Q: What does ML-r2SCAN give for Pd<sub>4</sub>HfMg<sub>3</sub> [I4/mmm, no. 139]?
A: The Debye temperature is 260 K.

Q: What does ML-r2SCAN+rVV10 give for Tm<sub>5</sub>Tb<sub>15</sub>As<sub>12</sub> [I-4m2, no. 119]?
A: The Debye temperature is 269 K.

Task: estimate the ML-r2SCAN result for Ga<sub>3</sub>CaRu<sub>4</sub> [I4/mmm, no. 139].
Answer: Debye temperature 369 K

Task: estimate the ML-r2SCAN result for Sr3Cu3(AsO4)4 [P21/c].
Answer: Debye temperature 373 K

Q: What does ML-r2SCAN give for Zn<sub>4</sub>Ag<sub>3</sub>Pd [Pmna, no. 53]?
A: The Debye temperature is 239 K.

Task: estimate the ML-r2SCAN result for V<sub>2</sub>ZrB<sub>2</sub> [P4/mbm, no. 127].
Answer: Debye temperature 710 K

Q: What does ML-r2SCAN give for La2MgAl9 [I4/mcm]?
A: The Debye temperature is 348 K.

Task: estimate the ML-r2SCAN result for Pu<sub>2</sub>Ho<sub>12</sub>SiSb<sub>2</sub>O<sub>29</sub> [P-1, no. 2].
Answer: Debye temperature 398 K

Q: What does ML-r2SCAN give for SnCu<sub>3</sub>Fr<sub>2</sub>F<sub>12</sub> [R-3m, no. 166]?
A: The Debye temperature is 260 K.

Q: What does ML-r2SCAN give for Cu<sub>2</sub>Ho<sub>2</sub>O<sub>5</sub> [Pna2<sub>1</sub>, no. 33]?
A: The Debye temperature is 386 K.

Task: estimate the ML-r2SCAN result for Mg<sub>3</sub>NiLa<sub>2</sub> [Pmm2, no. 25].
Answer: Debye temperature 213 K

Task: estimate the ML-r2SCAN result for Rh<sub>4</sub>NiCo [C2/m, no. 12].
Answer: Debye temperature 463 K

Task: estimate the ML-r2SCAN result for Ti3Si2Co [P4/mmm].
Answer: Debye temperature 560 K

Q: What does ML-r2SCAN give for ScMg<sub>15</sub>CeSb<sub>2</sub> [P6<sub>3</sub>mc, no. 186]?
A: The Debye temperature is 334 K.

Task: estimate the ML-r2SCAN result for GaHg<sub>2</sub>Pt<sub>3</sub> [P6/mmm, no. 191].
Answer: Debye temperature 214 K

Task: estimate the ML-r2SCAN+U result for Cr<sub>2</sub>Zn<sub>5</sub>O<sub>12</sub> [C2/m, no. 12].
Answer: Debye temperature 400 K

Task: estimate the ML-r2SCAN result for DyTaC2 [R-3m].
Answer: Debye temperature 528 K

Q: What does ML-r2SCAN give for Mg4Mn3Sn [P4/mmm]?
A: The Debye temperature is 344 K.

Q: What does ML-r2SCAN+U+rVV10 give for IrMo2F12 [P3]?
A: The Debye temperature is 264 K.

Q: What does ML-r2SCAN+rVV10 give for Mg<sub>2</sub>CaP<sub>2</sub> [Pca2<sub>1</sub>, no. 29]?
A: The Debye temperature is 501 K.

Task: estimate the ML-r2SCAN result for AlZr<sub>2</sub>Ti<sub>3</sub> [Cmmm, no. 65].
Answer: Debye temperature 374 K

Q: What does ML-r2SCAN give for GaZn<sub>2</sub>Tb<sub>2</sub> [Cmmm, no. 65]?
A: The Debye temperature is 256 K.

Q: What does ML-r2SCAN give for Y4AgS2 [Cmcm]?
A: The Debye temperature is 317 K.

Task: estimate the ML-r2SCAN+rVV10 result for C<sub>10</sub>H<sub>16</sub>CdN<sub>2</sub>O<sub>4</sub>Cu<sub>4</sub> [P-1, no. 2].
Answer: Debye temperature 272 K